Values estimated by a neural network (not simulated directly):

[an ML model of a learned potential] amorphous GeSiSbTe (atomic ratio Ge:Si:Sb:Te = 14:7:19:60): mass density (ρ) = 5.44 g/cm³
[an ML model of a learned potential] amorphous Si–Ta–Al–O–N (15.8 at.% Si, 14.7 at.% Ta, 5.4 at.% Al, 39.8 at.% O and 24.4 at.% N): mass density (ρ) = 5.09 g/cm³